Estimates for ideal, clean interfaces

| Crystal | Method | Remark | Result |
|---|---|---|---|
| MoP (10-10)/Ni2Si (001) interface | ML-predicted r2SCAN+rVV10 | - | work of separation per unit area 2.87 J/m² |
| Nb3Pt (111)/cubic La (111) interface | ML-predicted r2SCAN+rVV10 | - | work of separation per unit area 3.27 J/m² |
| Pm-3m LaSn3(100) on Fd-3m ScNi2(100) | ML-predicted r2SCAN+rVV10 | - | work of separation per unit area 3.26 J/m² |
| Pb (100)/Sr3SiO (010) interface | ML-predicted r2SCAN+rVV10 | this method failed a lab check: work of separation | work of separation per unit area 0.96 J/m² |
| Pt3Si (10-1)/Sc3InN (110) interface | ML-predicted r2SCAN+rVV10 | - | work of separation per unit area 4 J/m² |
| hexagonal BN (0001)/Ca2ZnN2 (110) interface | ML-predicted r2SCAN+rVV10 | - | work of separation per unit area 0.26 J/m² |
| P-421c Pd4Se(110) on P42/nmc ZrO2(001) | ML-predicted r2SCAN+rVV10 | this method failed a lab check: work of separation | work of separation per unit area 1.35 J/m² |
| Fm-3m NiSi2(111) on Fm-3m AcH2(111) | ML-predicted r2SCAN+rVV10 | - | work of separation per unit area 1.72 J/m² |
| tetragonal GeO2 (110)/CuCrO2 (01-12) interface | ML-predicted r2SCAN+rVV10 | - | work of separation per unit area 1.99 J/m² |
| Ca (111) on top of NbO (110) (niobium monoxide type) | ML-predicted r2SCAN+rVV10 | this method has passed no lab check, and failed one on pairs that react | interface separation energy 2.38 J/m² |
| Fm-3m ZrB12(100) on P-31m CaSb2O6(10-12) | ML-predicted r2SCAN+rVV10 | this method failed a lab check: work of separation | work of separation per unit area 1.97 J/m² |
| IrGe (001)/InGa3N4 (010) [wurtzite (11-20)] interface | ML-predicted r2SCAN+rVV10 | this method failed a lab check: work of separation | work of separation per unit area 2.42 J/m² |
| Cmcm Fe3Al2Si4(010) on Fm-3m Cs2SnCl6(110) | ML-predicted r2SCAN+rVV10 | this method failed a lab check: work of separation | work of separation per unit area 1.29 J/m² |
| LaH2 (110)/ZrRh3 (111) interface | ML-predicted r2SCAN+rVV10 | - | work of separation per unit area 2.21 J/m² |
| cubic TaN (100)/YMg (110) interface | ML-predicted r2SCAN+rVV10 | - | work of separation per unit area 2.51 J/m² |
| F-43m AlP(100) on Pm-3m K3OI(100) | ML-predicted r2SCAN+rVV10 | - | work of separation per unit area 2.44 J/m² |
| BaPd (010)/bcc W (100) interface | ML-predicted r2SCAN+rVV10 | - | work of separation per unit area 2.4 J/m² |
| ErAs (100)/HfC (100) interface | ML-predicted r2SCAN+rVV10 | - | work of separation per unit area 1.17 J/m² |
| Ni (001) on top of TiSi2 (001) (C54 structure) | ML-predicted r2SCAN+rVV10 | this method has passed no lab check, and failed one on pairs that react | interface separation energy 5.1 J/m² |
| Pa (110)/CaHBr (001) interface | ML-predicted r2SCAN+rVV10 | this method failed a lab check: work of separation | work of separation per unit area 0.38 J/m² |
| Nb3Ge (110)/Ba3MgNb2O9 (11-20) interface | ML-predicted r2SCAN+rVV10 | this method failed a lab check: work of separation | work of separation per unit area 2.03 J/m² |
| Im-3m V(100) on I4/mcm Ta2B(001) | ML-predicted r2SCAN+rVV10 | - | work of separation per unit area 5.39 J/m² |
| P4/mmm MnPt(110) on I4/mmm Th2N2Te(103) | ML-predicted r2SCAN+rVV10 | this method failed a lab check: work of separation | work of separation per unit area 1.77 J/m² |
| Na (110)/TaN (10-11) (P-62m) interface | ML-predicted r2SCAN+rVV10 | - | work of separation per unit area 1.25 J/m² |
| Hf (10-10)/Ni3C (01-12) interface | ML-predicted r2SCAN+rVV10 | - | work of separation per unit area 4.56 J/m² |
| Fe (110) on top of TiSi-ended Ti5Si3 (10−11) (Mn5Si3 type) | ML-predicted r2SCAN+rVV10 | this method has passed no lab check, and failed one on pairs that react | interface separation energy 3.69 J/m² |
| ScPt3 (100)/Tm (10-10) interface | ML-predicted r2SCAN+rVV10 | - | work of separation per unit area 4.68 J/m² |
| P-6m2 ZrTe(10-11) on Pm-3m SrMg(111) | ML-predicted r2SCAN+rVV10 | - | work of separation per unit area 1.65 J/m² |
| Ni2In3 (0001)/cubic ZnS (111)A interface | ML-predicted r2SCAN+rVV10 | this method failed a lab check: work of separation | work of separation per unit area 1.29 J/m² |
| Fd-3m NdMg2(110) on Cmcm CsCuO(100) | ML-predicted r2SCAN+rVV10 | this method failed a lab check: work of separation | work of separation per unit area 1.03 J/m² |
| Nb3Te (110)/Si3Ge (112) [diamond structure (110)] interface | ML-predicted r2SCAN+rVV10 | this method failed a lab check: work of separation | work of separation per unit area 4.59 J/m² |
| I-42m V3S(110) on Fm-3m YPo(100) | ML-predicted r2SCAN+rVV10 | - | work of separation per unit area 1.31 J/m² |